Calculated results with some random noise added

Formula  Space group  Case  Theory  Remark  Result
alpha-quartz SiO2  P3221  Hf on Si's site next to interstitial H  approximate HSE06  -  complex binding energy, Hf_Si(0) + H_i(+1) → Hf_Si–H_i(+1) 0.38 eV
monoclinic HfO2  -  N_O-Sr_Hf pair  approximate HSE06  the host may rearrange around N_O–Sr_Hf(+4); N_O–Sr_Hf(+4) may not be converged; the host may rearrange around Sr_Hf(0)  binding energy of the +4 complex 1.75 eV